# Learned estimates of DFT results for known or invented materials

Sr$_5$(PO$_4$)$_3$Br (#1) by ML-HSE → estimated band gap 6.63 eV
La$_3$PSI$_2$ (#123) by ML-HSE → estimated band gap 0.00 eV
Ba$_4$CdTe$_3$Se$_2$ (#2) by ML-DD-r2SCANH → estimated band gap 2.90 eV
C$_8$H$_8$CaO$_8$ (#2) by ML-HSE → estimated band gap 4.22 eV
YFeSc$_2$O$_6$ (#73) by ML-HSE → estimated band gap 3.82 eV
NdTm3S6 (P6322) by ML-HSE (remark: 4f levels left out) → estimated band gap 2.47 eV
Ni2CdPb (Cmcm) by ML-HSE06+D3 → estimated band gap 0.00 eV
Sr7PdSn8F48 (Fm-3m) by ML-HSE → estimated band gap 4.32 eV
Fr$_2$P$_3$ (#69) by ML-HSE → estimated band gap 1.28 eV
Rb$_2$Ra(SeO$_3$)$_2$ (#166) by ML-HSE → estimated band gap 5.76 eV
Na$_3$Li$_3$AlIn$_7$As$_{10}$ (#11) by ML-DD-r2SCANH with spin-orbit coupling → estimated band gap 0.95 eV
HIrF$_6$ (#163) by ML-HSE → estimated band gap 1.95 eV
Ba$_6$NiPd$_2$ (#12) by ML-HSE → estimated band gap 0.00 eV
Na$_2$GaH$_5$ (#15) by ML-HSE → estimated band gap 4.87 eV
Sm$_2$Si$_2$O$_7$ (#14) by ML-HSE (remark: 4f levels left out) → estimated band gap 6.64 eV
MgZnSeS (#12) by ML-HSE → estimated band gap 3.14 eV
Na$_2$Ti$_3$Nb$_4$GeO$_{19}$ (#119) by ML-HSE → estimated band gap 3.40 eV
CrO$_3$ (#11) by ML-HSE → estimated band gap 3.03 eV
Pb12Ru3WAs28 (P-1) by ML-HSE → estimated band gap 0.06 eV
Cs2UO4 (I4/mmm) by ML-G0W0 with spin-orbit coupling → estimated band gap 4.27 eV
Ti$_2$SiS$_5$ (#12) by ML-HSE → estimated band gap 0.82 eV
C24H24CuN6O8S2 (P-1) by ML-HSE → estimated band gap 3.42 eV
Ca$_2$Mg$_4$SiO$_8$ (#71) by ML-HSE → estimated band gap 5.58 eV
CsSrPS4 (P21/m) by ML-HSE → estimated band gap 3.70 eV